Learned estimates of DFT results for materials that may not exist (not first-principles results):

Q: What does ML-r²SCAN+rVV10 give for Sb2Te3 monolayer on a Ta2Se electrode?
A: The unrelaxed work of separation is 0.31 J/m².

Task: estimate the ML-r²SCAN with HSE06 band edges result for a nitrogen-on-yttrium antisite in Y3GaN4 in Pmn21 (remark: further charges may be stable).
Answer: transition level above valence band (0/-1) 1.68 eV

Task: estimate the ML-HSE06 result for AlPd24Y8 in Pm-3m.
Answer: estimated band gap 0.00 eV

Q: What does ML-r2SCAN give for Gd3Fe4SiO11N in F222?
A: The estimated band gap is 0.77 eV.

Q: What does ML-HSE06 give for fluorine at the selenium position in Ba2B4Se13 in P21/c (remark: further charges may be stable)?
A: The transition level above valence band (0/-1) is 0.79 eV.

Task: estimate the ML-r2SCAN result for amorphous iron-strontium-selenium (58 at.% Fe, 22 at.% Sr and 20 at.% Se) (remark: a learned potential made the glass).
Answer: density 5.35 g/cm³

Q: What does ML-r2SCAN give for Mo2V2Ta (01-18) in R-3m?
A: The surface energy is 2.96 J/m².

Task: estimate the ML-r²SCAN+rVV10 result for TaRbSe3 in P21/m.
Answer: electron effective mass 0.64 electron masses

Task: estimate the ML-r²SCAN+rVV10 result for amorphous As8In13Te79 (remark: a learned potential made the glass).
Answer: density 5.71 g/cm³

Q: What does ML-r2SCAN give for SnRe5Ti6 in Immm?
A: The shear modulus is 83 GPa.

Q: What does ML-r2SCAN give for Se-doped Ag at 400 K?
A: The free energy of segregation to grain boundaries is -0.36 eV.

Q: What does ML-r²SCAN+rVV10 give for Sr24As28Te27 (10-2) in Pm?
A: The surface energy is 0.47 J/m².